Neural-network predictions for real and hypothetical materials (not simulated directly)

[ML-r2SCAN] Zr12Al20Re2Tc3Sn18 [Amm2]: predicted band gap E_g = 0.00 eV